Estimates, from a fitted model

Columns: ML-estimated temperature of fusion [K]; ML-estimated volume per atom [Å³]; ML-estimated Debye characteristic temperature [K]; ML-estimated modulus of compression [GPa]; ML-estimated enthalpy of formation ΔH_f [eV per atom]
SbSeAs | 790, 25.4, 218, 45.2, -0.14
KTmGeSe4 (P21) | 1200, 28.1, 180, 24.3, -1.27
K4SnSe3 (I4/mcm) | 1000, 34.3, 169, 16.6, -1.12
Sm2Pb2O7 | 1800, 14.12, 376, 163, -2.32
Na6SmScBr12 | 800, 30.3, 170, 16.5, -1.92
KZn3Cd4Sn3As9 | 960, 24.9, 218, 49.4, -0.22
In4SiS4 | 820, 25.3, 196, 24.8, -0.58
CsAlH4 | 520, 19.84, 189, 9.1, -0.31
Sb2Rh3SeS | 1300, 18.45, 258, 108, -0.50
Rb3TbCl6 | 1100, 34.9, 163, 16.1, -2.42
EuTaO4 | 2200, 12.57, 401, 170, -3.44
CoGeS3 | 1100, 19.16, 276, 36.2, -0.51
Ca0.24Sr0.76F2 | 1600, 15.45, 398, 73, -4.22
Al9Ho26Fe8 | 1200, 23.7, 231, 64, -0.29
Eu2H3Br | 1100, 17.41, 253, 33.3, -1.17
Y26Ru8In9 | 1300, 25.9, 247, 70, -0.51